Values estimated by a neural network for materials that may not exist (not calculations)

Y4As2Se3 in Immm, (015) surface, from the bulk band edges by ML-HSE06 => electron affinity χ 3.82 eV
Cs2ZrSe3(130) slab in Cmcm, from the bulk band edges by ML-HSE06 => electron affinity χ 2.24 eV
Ba2Sn(011) slab in Pnma, from the bulk band edges by ML-r2SCAN => electron affinity χ 2.07 eV
NaBaNdWO6(110) slab in F-43m, from the bulk band edges by ML-HSE06 (remark: 4f levels left out) => electron affinity χ 2.62 eV
zinc diiodide(001) slab in P42/mnm, from the bulk band edges by ML-HSE06 => electron affinity χ 3.17 eV
CuZn2MnSe4(110) slab in I-42m, from the bulk band edges by ML-r2SCAN => electron affinity χ 5.16 eV
CdS in F-43m, (100) surface, from the bulk band edges by ML-HSE06 => electron affinity χ 4.01 eV
BaNiInO4(11-2) slab in Cc, from the bulk band edges by ML-r2SCAN+U => electron affinity χ 4.15 eV
Zn2VO(PO4)2 in I4cm, (100) surface, from the bulk band edges by ML-HSE06 => electron affinity χ 3.58 eV
Li2AgCuS2(101) slab in Ibam, from the bulk band edges by ML-r2SCAN+rVV10 => electron affinity χ 2.87 eV
CaZrSiO5(100) slab in C2/c, from the bulk band edges by ML-r2SCAN => electron affinity χ 2.02 eV
Ca7Bi2SiO6(101) slab in Cmcm, from the bulk band edges by ML-HSE06 => electron affinity χ 1.84 eV
Sr4In2S5(0001) slab in R-3m, from the bulk band edges by ML-r2SCAN => electron affinity χ 2.96 eV
RbPrF4(100) slab in Pnma, from the bulk band edges by ML-r2SCAN (remark: 4f levels left out) => electron affinity χ -0.01 eV
ZnCo3Mo2P3O17(01-13) slab in P-3m1, from the bulk band edges by ML-HSE06 => electron affinity χ 4.84 eV
Pr2HfO5 in Pnma, (011) surface, from the bulk band edges by ML-r2SCAN (remark: 4f levels left out) => electron affinity χ 1.58 eV
Ba2UMoO6(111) slab in Fm-3m, from the bulk band edges by ML-HSE06 => electron affinity χ 1.46 eV
Gd3FeO6(010) slab in Cmc21, from the bulk band edges by ML-HSE06 => electron affinity χ 2.63 eV
YP5 in P21/m, (100) surface, from the bulk band edges by ML-r2SCAN => electron affinity χ 4.36 eV
Ba3RaSnGe3Se8(011) slab in P1, from the bulk band edges by ML-HSE06 => electron affinity χ 2.76 eV
GdMnSbO in P4/nmm, (001) surface, from the bulk band edges by ML-HSE06 => electron affinity χ 3.68 eV
ScYCO(10-11) slab in P63mc, from the bulk band edges by ML-HSE06 => electron affinity χ 2.08 eV
MgSeO3 in R3c, (11-20) surface, from the bulk band edges by ML-r2SCAN => electron affinity χ 2.69 eV
Ba(NH3)(ScH4)2(100) slab in Pnma, from the bulk band edges by ML-r2SCAN => electron affinity χ 2.76 eV
Ba(ScF4)2 in C2/m, (100) surface, from the bulk band edges by ML-r2SCAN => electron affinity χ 2.70 eV
MgSrO3(10-14) slab in R-3, from the bulk band edges by ML-r2SCAN+U => electron affinity χ 1.25 eV
CsGe4BSe10(110) slab in I-4, from the bulk band edges by ML-HSE06 => electron affinity χ 3.40 eV
C6H7BrN2O3Ti(100) slab in P21/c, from the bulk band edges by ML-HSE06 => electron affinity χ 3.56 eV
Zn3Mn2O8(01-12) slab in R-3m, from the bulk band edges by ML-r2SCAN+U => electron affinity χ 5.37 eV
Ra2Ca2Bi2O(301) slab in I4/mmm, from the bulk band edges by ML-HSE06 => electron affinity χ 2.39 eV
C6H14O2S2(001) slab in P-1, from the bulk band edges by ML-HSE06 => electron affinity χ 0.58 eV
Ga2Ge2O7(001) slab in C2/m, from the bulk band edges by ML-r2SCAN => electron affinity χ 5.75 eV